LiGe (space group #227) | ML-DFT (r2SCAN) | longitudinal sound velocity 4.7 km/s
Cu2P (space group #189) | ML-DFT (r2SCAN) | longitudinal sound velocity 5.3 km/s
Cu5O9 (space group #1) | ML-r2SCAN+U | longitudinal sound velocity 5.0 km/s
Y4CoRh (space group #128) | ML-DFT (r2SCAN) | longitudinal sound velocity 3.9 km/s
Ca4O3 (space group #166) | ML-DFT (r2SCAN) | longitudinal sound velocity 6.7 km/s
GaYMg2Ag4 (space group #166) | ML-DFT (r2SCAN) | longitudinal sound velocity 3.8 km/s
AuNbS3 (space group #62) | ML-DFT (r2SCAN) | longitudinal sound velocity 3.3 km/s
KNa3Br4 (space group #65) | ML-r2SCAN+rVV10 | longitudinal sound velocity 3.5 km/s
Ba2IReO6 (space group #225) | ML-DFT (r2SCAN) | longitudinal sound velocity 4.6 km/s
Y4Ni3C5 (space group C2/m) | ML-DFT (r2SCAN) | longitudinal sound velocity 5.9 km/s
CsZr2(AsO4)3 (space group #167) | ML-DFT (r2SCAN) | longitudinal sound velocity 6.1 km/s
Li4Y16As9Se3 (space group #1) | ML-DFT (r2SCAN) | longitudinal sound velocity 5.0 km/s